Crystal & Functional & Remark & Predicted optical band gap (Tauc) [eV] \\
\hline
non-crystalline MgO–TiO2 (62 mol% MgO, 38 mol% TiO2) & ML-r²SCAN with HSE06's shift & a learned potential made the glass; this method failed a lab check & 4.4 \\
non-crystalline ZrO2–TeO2 (51 mol% ZrO2, 49 mol% TeO2) & ML-r²SCAN with HSE06's shift & a learned potential made the glass; this method failed a lab check & 3.9 \\